These calculated values have been blurred a little, so none is exact

compound & space group & case & theory & remark & result \\
\hline
monoclinic hafnium oxide & P2$_1$/c, monoclinic & Ta incorporated on the Hf sublattice next to Sc incorporated on the Hf sublattice & approximate HSE & - & (1+/0) level's depth below the conduction band minimum 5.09 eV \\
α-alumina & R-3c, rhombohedral & interstitial H atom next to Ge incorporated on the Al sublattice & approximate HSE & - & (0/1-) level's depth below the conduction band minimum 2.36 eV \\
ordered Hf$_{0.5}$Zr$_{0.5}$O$_2$ & Pc, monoclinic & missing Zr atom next to Si incorporated on the Hf sublattice, compositionally ordered alloy & approximate HSE & the host may rearrange around Si_Hf–v_Zr(-1); Si_Hf–v_Zr(-4) may not be converged; Si_Hf–v_Zr can rearrange into a lower defect & (1-/4-) level's depth below the conduction band minimum 4.01 eV \\